# Surrogate-model predictions for real and hypothetical materials (not simulated directly)

When tetragonal Hf₂ZrPd₃ (P4/mmm) is calculated with ML-r²SCAN, the plasma energy ħω_p is 5.4 eV.